"Rb9Na3As4","ML-estimated elastic constant c11","17.5 GPa"